Values estimated by a neural network for real and hypothetical materials (not calculations)

- monolayer SnO on Co(10-10): ML-r2SCAN+rVV10 with HSE06 band edges (remark: this method failed a lab check) electron barrier 1.78 eV
- NiSi2(111)/1L BiOI: ML-r2SCAN+rVV10 with HSE06 band edges (remark: this method failed a lab check) electron barrier -0.25 eV
- monolayer phosphorene on RhTe2: ML-r2SCAN+rVV10 with HSE06 band edges (remark: this method failed a lab check) electron barrier 1.08 eV
- Ag(111)/1L GaS: ML-r2SCAN+rVV10 with HSE06 band edges (remark: this method failed a lab check) electron barrier 0.46 eV
- TaC(100)/1L WSSe (S side down): ML-r2SCAN+rVV10 with HSE06 band edges (remark: this method failed a lab check) electron barrier 0.19 eV
- NiSi2(111)/1L WSSe (S side down): ML-r2SCAN+rVV10 with HSE06 band edges (remark: this method failed a lab check) electron barrier 0.54 eV
- NbS2/1L TiS3: ML-r2SCAN+rVV10 with HSE06 band edges (remark: this method failed a lab check) electron barrier 0.96 eV
- AuAl2(111)/1L HfSe2: ML-r2SCAN+rVV10 with HSE06 band edges (remark: this method failed a lab check) electron barrier 0.21 eV
- Cu3Au(111)/1L InSe: ML-r2SCAN+rVV10 with HSE06 band edges (remark: this method failed a lab check) electron barrier 0.28 eV
- NiAl(110)/1L α-In2Se3 (octahedral In down): ML-r2SCAN+rVV10 with HSE06 band edges (remark: this method failed a lab check) electron barrier -0.15 eV
- ZrTe2/1L HfS2: ML-r2SCAN+rVV10 with HSE06 band edges (remark: this method failed a lab check) electron barrier 0.29 eV
- Cu(100)/1L SnSe2: ML-r2SCAN+rVV10 with HSE06 band edges (remark: this method failed a lab check) electron barrier 0.14 eV